# Neural-network predictions for real and hypothetical materials

We ran ML-r2SCAN on Li<sub>3</sub>AlGeO<sub>5</sub> (C2/m, No. 12) and found that its shear modulus is 96 GPa.
We ran ML-r2SCAN on Ba<sub>5</sub>YAg<sub>6</sub> (Cmmm, No. 65) and found that its shear modulus is 12.8 GPa.
We ran ML-r2SCAN on Cs<sub>3</sub>InSb<sub>2</sub> (Pnma, No. 62) and found that its shear modulus is 5.6 GPa.
When MgHfZnSn (P-42m, No. 111) is calculated with ML-r2SCAN, the shear modulus is 44.9 GPa.
We ran ML-r2SCAN+rVV10 on Cd<sub>2</sub>Pt<sub>7</sub> (C2/m, No. 12) and found that its shear modulus is 67 GPa.
When ordered La<sub>6</sub>Co<sub>4</sub>CuSn<sub>4.5</sub>Ge<sub>1.5</sub> (Pmm2, No. 25) is calculated with ML-r2SCAN, the shear modulus is 35.2 GPa.
When AgY<sub>3</sub>Al<sub>4</sub> (C2/m, No. 12) is calculated with ML-r2SCAN, the shear modulus is 47.7 GPa.
We ran ML-r2SCAN on Re<sub>5</sub>Au<sub>3</sub> (I4<sub>1</sub>/amd, No. 141) and found that its shear modulus is 86 GPa.
When Hf<sub>2</sub>Mn<sub>3</sub>V (R-3m, No. 166) is calculated with ML-r2SCAN, the shear modulus is 81 GPa.
When Cu<sub>2</sub>ZnSnS<sub>4</sub> (Pc, No. 7) is calculated with ML-r2SCAN+rVV10, the shear modulus is 31.4 GPa.
When La<sub>2</sub>Rh<sub>4</sub>NiGe<sub>3</sub> (P-4m2, No. 115) is calculated with ML-r2SCAN, the shear modulus is 45.5 GPa.
When C<sub>7</sub>Pb<sub>7</sub>O<sub>30</sub> (R-3, No. 148) is calculated with ML-r2SCAN+U, the shear modulus is 24.7 GPa.
When Li<sub>4</sub>Ho<sub>3</sub>BiTe<sub>8</sub> (P-3m1, No. 164) is calculated with ML-r2SCAN+rVV10, the shear modulus is 23.3 GPa.
When HfTi<sub>3</sub>C<sub>3</sub>N (P-31m, No. 162) is calculated with ML-r2SCAN, the shear modulus is 203 GPa.
When CaNiGeSi<sub>2</sub> (I4mm, No. 107) is calculated with ML-PBEsol, the shear modulus is 52 GPa.
When Ca<sub>3</sub>CdIr<sub>3</sub>RuO<sub>16</sub> (Fddd, No. 70) is calculated with ML-r2SCAN, the shear modulus is 51 GPa.